Estimates from a network trained on simulations

| Crystal | Symmetry | Method | Plasma frequency [eV] |
|---|---|---|---|
| Ba2IrCuGe6 | No. 187 | ML-r2SCAN | 3.92 |